# Estimates from a network trained on simulations

- KBaCuH4 in P2_1/m, neutral K vacancy defect, K-rich: ML-DFT (r2SCAN) E_form 2.1 eV
- HfO2 covered by Lu3Ga: ML-DFT (r2SCAN) (remark: a learned potential made the glass) ideal work of separation with unrelaxed surfaces 3.9 J m-2
- KAgPuCl6 in P-31c: ML-r²SCAN+rVV10 valence-band hole effective mass 13 m_0
- Zn4HfS6 in P2/m, temperature: 300: ML-r²SCAN+rVV10 directionally averaged lattice thermal conductivity κl at 300 K for a monoisotopic composition (Peierls–Boltzmann equation, r2SCAN) 5 W m-1 K-1
- amorphous SiO2/HfO2 with a mixed-oxide dipole layer (75% P, 25% Y): ML-DFT (r2SCAN) (remark: a learned potential made the glass; this method failed a lab check; the HfO2 is largely crystalline) threshold voltage shift -0.41 V
- single-layer SnSe supported on TiSe2: ML-r²SCAN+rVV10 work of separation without relaxation 0.4 J m-2
- melt-quenched amorphous AlSiNH (atomic ratio Al:Si:N:H = 63:6:14:17, 2.294 g/cm3): ML-r²SCAN+rVV10 (remark: a learned potential made the glass) modulus of elasticity 113 GPa
- LiSrYbAlSbSe2 in P6_3/mmc, neutral Se vacancy defect, Se-rich: ML-DFT (r2SCAN) E_form 5.2 eV
- Ca3SnO in Pm-3m, Cl substituting for O, Δμ at the growth limit of lowest defect ΔHf: ML-r²SCAN with HSE06 band edges (remark: further charges may be stable) E_form (EF at midgap) 1.4 eV
- strontium cyanate (SrC2O2N2) in R3c: ML-DFT (r2SCAN) me* 4 m_0
- Ti2Fe in I4/mcm, interchange of one Fe atom and one Ti atom, charge: 0: ML-DFT (r2SCAN) ΔE for site exchange of a nearby atom pair 1.0 eV
- Co2NbIn in P4/mmm: ML-DFT (r2SCAN) ωp 3.1 eV
- Pt3AuGe4 in P-3m1, (11-21) surface: ML-DFT (r2SCAN) work function φ 4.8 eV
- single-layer MoSi2N4 supported on RuO2 (110): ML-r²SCAN+rVV10 with HSE06 band edges (remark: this method failed a lab check) n-type Schottky barrier 1.5 eV
- Dy2O3 (110) deposited on InF3 (10-14): ML-r²SCAN+rVV10 with HSE06 band edges (remark: 4f levels left out) VBO (Dy2O3 relative to InF3) 2.8 eV
- YZr2Ti2GaO11 in P-1: ML-DFT (r2SCAN) me* 6 m_0